Machine-learning estimates, not calculations

estimated r2SCAN+rVV10 predicts that Pnma Co2Si(100) on Fm-3m CaF2(111) (remark: this method failed a lab check: work of separation) has a work of separation of 1.22 J/m².
estimated r2SCAN+rVV10 predicts that Y4C5(100) [Pbam] on top of NiAs(10-11) [P63/mmc] has a work of separation of 2.2 J/m².
estimated r2SCAN+rVV10 predicts that Y3GaO6(110) [Cmc21] on top of Ge(111) [Fd-3m] has a work of separation of 1.07 J/m².
estimated r2SCAN+rVV10 gives TiN(100) [Fm-3m] on top of SrMg(100) [Pm-3m] a work of separation of 1.35 J/m².
estimated r2SCAN+rVV10 predicts that La2Hf2O7(110) [Fd-3m] on top of Na3OCl(110) [Pm-3m] has a work of separation of 0.91 J/m².
estimated r2SCAN+rVV10 predicts that Hf3Ge2(100) [P4/mbm] on top of Y4C5(110) [Pbam] has a work of separation of 3.29 J/m².
estimated r2SCAN+rVV10 predicts that R-3m Sb2Te2Se(0001) on P63/mmc GaS(0001) has a work of separation of 0.21 J/m².
estimated r2SCAN+rVV10 gives Pm-3m CoAl(100) on P63/mmc ScTe(10-11) a work of separation of 4.1 J/m².
estimated r2SCAN+rVV10 predicts that Tb(0001) [P63/mmc] on top of TaC(100) [Fm-3m] has a work of separation of 2.84 J/m².
estimated r2SCAN+rVV10 predicts that Mo2GaC(0001) [P63/mmc] on top of RbSmSe2(0001) [R-3m] (remark: this method failed a lab check: work of separation) has a work of separation of 0.5 J/m².
estimated r2SCAN+rVV10 gives GaAs(110) [F-43m] on top of AlN(11-20) [P63mc] a work of separation of 0.98 J/m².
estimated r2SCAN+rVV10 predicts that Ta(100) [Im-3m] on top of NiB(111) [Cmcm] has a work of separation of 5.87 J/m².
estimated r2SCAN+rVV10 gives HfB12(111) [Fm-3m] on top of Ru(10-11) [P63/mmc] a work of separation of 5.79 J/m².
estimated r2SCAN+rVV10 gives Pm-3m YAg(110) on Fm-3m LiBr(100) (remark: this method failed a lab check: work of separation) a work of separation of 0.45 J/m².
estimated r2SCAN+rVV10 gives R32 Ni3Se2(10-11) on Pm-3m BaMoO3(100) a work of separation of 1.38 J/m².
estimated r2SCAN+rVV10 gives TiN(100) [Fm-3m] on top of YAg(110) [Pm-3m] a work of separation of 1.85 J/m².